These calculated values have been blurred a little, so none is exact

wurtzite AlN (P63mc), Ti on Al's site next to Zr on Al's site
functional: approximate HSE
E_bind (positive = bound) for Fermi energy at mid-gap: -0.21 eV

monoclinic hafnia, complex formed by hafnium-site zirconium and hafnium-site tantalum (Zr(Hf)–Ta(Hf))
functional: approximate HSE
donor level (+/0) above Ev: 5.04 eV

diamond cubic silicon (No. 227), complex formed by an interstitial carbon atom and a substitutional carbon atom (Cᵢ–C(Si))
functional: approximate HSE
E_bind (positive = bound) for Fermi energy at mid-gap: 1.1 eV

4H-silicon carbide, complex formed by silicon-site germanium and silicon-site germanium (Ge(Si)–Ge(Si))
functional: approximate HSE
E_bind (positive = bound) for Fermi energy at the conduction band edge: 0.06 eV

β-silicon nitride (No. 176), complex formed by an interstitial oxygen atom and silicon-site magnesium (Oᵢ–Mg(Si))
functional: approximate HSE
remark: the host may rearrange around Mg_Si–O_i(-4); Mg_Si–O_i(-4) may not be converged; Mg_Si–O_i can rearrange into a lower defect; the host may rearrange around O_i(-2)
E_bind (positive = bound) for Mg(Si) (q = -2) + Oᵢ (q = -2) ⇌ (Mg(Si)–Oᵢ) (q = -4): -1.77 eV

hafnium silicate (No. 141), complex formed by a missing oxygen atom and hafnium-site titanium (v(O)–Ti(Hf))
functional: approximate HSE
E_bind (positive = bound) for neutral defects: 0.46 eV

monoclinic ZrO2 (P21/c), Mg on Zr's site next to interstitial F
functional: approximate HSE
remark: Mg_Zr–F_i(-1) can rearrange into a lower defect; Mg_Zr–F_i can rearrange into a lower defect; the host may rearrange around F_i(0); F_i can rearrange into a lower defect
E_bind (positive = bound) for neutral defects: 0.17 eV

α-quartz silica (No. 154), complex formed by silicon-site tin and oxygen-site nitrogen (Sn(Si)–N(O))
functional: approximate HSE
acceptor ionization energy (0/-): 3.78 eV

zinc blende cadmium telluride, vanadium diffusing interstitially, 2+ charge state, unpaired electrons: 3
functional: approximate r²SCAN
remark: The search reached its limit of time before it had tried every likely hop, so a lower path is likelier than usual; By the program's test, r2SCAN's top is a crossing of two electronic states, and not a smooth saddle
migration barrier in all three dimensions: 1.21 eV

wurtzite GaN (P63mc), C on Ga's site next to interstitial N
functional: approximate HSE
E_bind (positive = bound) for C(Ga) (q = +1) + Nᵢ (q = +2) ⇌ (C(Ga)–Nᵢ) (q = +3): 2.02 eV

bixbyite In2O3 (Ia-3), N on O's site next to Sn on In's site
functional: approximate HSE
remark: the host may rearrange around N_O–Sn_In(+3)
E_bind (positive = bound) for N(O) (q = +2) + Sn(In) (q = +1) ⇌ (N(O)–Sn(In)) (q = +3): -0.26 eV

ordered Hf₀.₅Zr₀.₅O₂ (No. 7), complex formed by a missing oxygen atom and hafnium-site lanthanum (v(O)–La(Hf)), long-range-ordered alloy
functional: approximate HSE
E_bind (positive = bound) for neutral defects: 3.92 eV

2H-tungsten disulfide, complex formed by sulfur-site nitrogen and sulfur-site carbon (N(S)–C(S))
functional: approximate HSE
remark: C_S–N_S(-2) has its parts in two layers; C_S–N_S(-3) has its parts in two layers; at or just beyond a band edge in HSE06
triple acceptor level (2-/3-) below Ec: 0.31 eV

h-BN (P63/mmc), Mg on B's site next to N on B's site
functional: approximate HSE
E_bind (positive = bound) for Mg(B) (q = +1) + N(B) (q = +1) ⇌ (Mg(B)–N(B)) (q = +2): 1.43 eV

C-type yttria, complex formed by yttrium-site silicon and yttrium-site germanium (Si(Y)–Ge(Y))
functional: approximate HSE
E_bind (positive = bound) for Ge(Y) (q = -1) + Si(Y) (q = +1) ⇌ (Ge(Y)–Si(Y)) (q = 0): 1.36 eV

zirconium silicate (No. 141), complex formed by oxygen-site nitrogen and oxygen-site nitrogen (N(O)–N(O))
functional: approximate HSE
E_bind (positive = bound) for N(O) (q = 0) + N(O) (q = 0) ⇌ (N(O)–N(O)) (q = 0): 1.55 eV

BeO (P63mc), Cl migration by the vacancy mechanism, wurtzite, on O's site, paired with a vacancy of O, charge +3
functional: approximate HSE
remark: The guest and the vacancy have formal charges of one sign, so they may repel, and be kept together only by the definition
E_mig within the (0 0 1) plane: 2.56 eV

zinc blende gallium phosphide, zirconium diffusing interstitially, 1+ charge state, unpaired electrons: 3
functional: approximate r²SCAN
remark: If the spin changes on the way, to 1 unpaired electrons, the barrier in r2SCAN could be as low as 1.49 eV; If the spin changes on the way, to 1 unpaired electrons, the barrier in HSE06 could be as low as 1.59 eV
migration barrier in all three dimensions: 2.35 eV

wurtzite ZnO (P63mc), Al on Zn's site next to a vacancy of O
functional: approximate HSE
E_bind (positive = bound) for Al(Zn) (q = +1) + v(O) (q = 0) ⇌ (Al(Zn)–v(O)) (q = +1): -1.11 eV

diamond-cubic carbon, nitrogen diffusing interstitially, neutral charge state, unpaired electrons: 1
functional: approximate r²SCAN
migration barrier in all three dimensions: 1.53 eV

sinoite (disilicon dinitride oxide), complex formed by a missing oxygen atom and a missing oxygen atom (v(O)–v(O))
functional: approximate HSE
double acceptor level (-/2-) above Ev: 5.69 eV

zinc blende ZnS, chlorine diffusing interstitially, 1- charge state
functional: approximate HSE
migration barrier in all three dimensions: 0.22 eV

WC-type tantalum nitride, migration of the Ni(Ta)–v(Ta) pair
functional: approximate r²SCAN
E_mig within the (0 0 1) plane: 2.75 eV

ordered crystalline IGZO, manganese diffusing interstitially, 2+ charge state, unpaired electrons: 5
functional: approximate r²SCAN
remark: In r2SCAN a form with the displaced host atom further from the guest, or the host further rearranged, lies up to 0.4 eV below the lowest compact form
ΔEm ([0 1 0] direction): 0.69 eV